Neural-network predictions for materials that may not exist (not first-principles results):

[ML-DFT-r2SCAN] Cu6Zn5Al (Cmmm): resistivity times mean free path along worst axis = 9.0 ×10⁻¹⁶ Ω m²
[ML-DFT-r2SCAN] MoGeAl (P1): resistivity times mean free path along worst axis = 41.7 ×10⁻¹⁶ Ω m²
[ML-DFT-r2SCAN] intermetallic Zr3Sc4Ti2Pt9 (P3): resistivity times mean free path along worst axis = 42.0 ×10⁻¹⁶ Ω m²
[ML-DFT-r2SCAN] intermetallic NbAuZn2 (P4/mmm): resistivity times mean free path along worst axis = 17.1 ×10⁻¹⁶ Ω m²
[ML-DFT-r2SCAN] lithium scandium antimonide LiScSb (P4/nmm): resistivity times mean free path along worst axis = 84 ×10⁻¹⁶ Ω m²
[ML-DFT-r2SCAN] intermetallic CaMgAgCu2 (I-4m2): resistivity times mean free path along worst axis = 12.7 ×10⁻¹⁶ Ω m²
[ML-DFT-r2SCAN] intermetallic CaY2Ag2 (P4/mbm): resistivity times mean free path along worst axis = 22.3 ×10⁻¹⁶ Ω m²
[ML-DFT-r2SCAN] lanthanum palladium silicide La2Pd6Si3 (P-62m): resistivity times mean free path along worst axis = 25.0 ×10⁻¹⁶ Ω m²